Estimated by a model fitted to DFT

Formula, Symmetry, Case, Functional, Result
β-Si3N4, P63/m, Y_Si-Zr_Si pair, estimated HSE06, binding energy evaluated at the valence band's top 0.4 eV
ZnTe, F-43m, Mg_Zn-Li_i pair, surrogate HSE06, binding energy (positive if they attract) (Mg_Zn(0) + Li_i(+1) → Mg_Zn–Li_i(+1)) 0.06 eV